Compound; Symmetry; Theory; Atomization energy per atom [eV atom⁻¹]
Bi6Co9FeY9Ca9; Amm2; ML-r2SCAN+rVV10; 4.09
Ba5Bi4; Cmce; ML-r2SCAN+rVV10; 3.52
Sc6AuP2Se3; P4/mmm; ML-r²SCAN; 5.12
Cd4SiSb4; P4mm; ML-r2SCAN+rVV10; 2.33
Al8Ir8Ca7EuO32; C2; ML-r²SCAN; 5.90
RuCo3La2Ge4; P-4m2; ML-r²SCAN; 4.96
PuCs2S3; Ccc2; ML-r2SCAN+rVV10; 4.13
In2Ti6Si; P-62m; ML-r²SCAN; 4.50
Al4RuLa; Pmma; ML-r²SCAN; 4.73
Sr2EuPaO6; P21/c; ML-r²SCAN; 6.35
Al6Co2Ir; Immm; ML-r²SCAN; 4.75
PdCo2Ba6; Immm; ML-r²SCAN; 2.85
Hf3URb3S8; R-3m; ML-r2SCAN+rVV10; 5.33
Se16H8O10V2; I4_1/amd; ML-r2SCAN+rVV10; 3.51
VBaSb; P2_1/m; ML-r2SCAN+rVV10; 4.00
CaFe12O19; P63/mmc; ML-r²SCAN; 5.27
ScSi2; Cmmm; ML-r²SCAN; 4.91
Nb4Co4O11; C2/m; ML-r²SCAN; 6.11
Sc6C3S; P21/m; ML-r²SCAN; 5.89
Ga2NiBi; Cmcm; ML-r²SCAN; 3.24
Ta37As5S12; C2; ML-r2SCAN+rVV10; 7.27
Nb3In2S6; R32; ML-r2SCAN+rVV10; 5.08
MoRhTa2; P4/mmm; ML-r²SCAN; 7.14
PdHgZn3Cs5F15; Fmm2; ML-r²SCAN; 3.55